Surrogate-model predictions for possibly hypothetical materials

We ran ML-r2SCAN+rVV10 on tin dioxide (110) covered by tungsten(110) (remark: this method failed a lab check) and found that its work of separation is 2.58 J/m².
We ran ML-r2SCAN with HSE06 band edges on the lanthanum monosilicide–gallium nitride (10-10) interface (remark: this method failed a lab check) and found that its electron barrier is 0.92 eV.
When amorphous zirconium-selenium (28 at.% Zr and 72 at.% Se) is calculated with ML-r²SCAN (remark: a learned potential made the glass), the static dielectric constant is 18.4.
We ran ML-r2SCAN+rVV10 on sodium bromide (110) grown on ferroelectric orthorhombic zirconia(110) (remark: this method failed a lab check) and found that its work of separation is 0.84 J/m².
We ran ML-r2SCAN+U on La<sub>3</sub>YCo<sub>4</sub>Se<sub>12</sub> (R-3) (remark: without LO-TO splitting) and found that its highest zone-center phonon is 271 cm⁻¹.
When Y<sub>7</sub>Pd<sub>2</sub>Au<sub>7</sub> (Fm-3m) is calculated with ML-r²SCAN, the bulk modulus is 97 GPa.
We ran ML-r²SCAN on UPdIn<sub>4</sub> (F-43m) and found that its formation energy is -0.28 eV per atom.
When BaNi6Al12 (R-3m) is calculated with ML-r²SCAN, the plasma frequency is 2.69 eV.
We ran ML-r²SCAN on the Pd<sub>2</sub>Ga–6H-SiC(0001) interface and found that its interface energy is 1.52 J/m².
When Ca<sub>2</sub>LaCd<sub>3</sub> (Cmmm) is calculated with ML-r²SCAN, the estimated band gap is 0.00 eV.
When Pm-3m ScAl3(100) on Fd-3m MgSc2S4(110) is calculated with ML-r2SCAN+rVV10 with HSE06 band edges (remark: this method failed a lab check), the electron barrier is 0.20 eV.
We ran ML-r²SCAN on V<sub>4</sub>Rh<sub>5</sub>Ga (P-62m) and found that its formation energy is -0.47 eV per atom.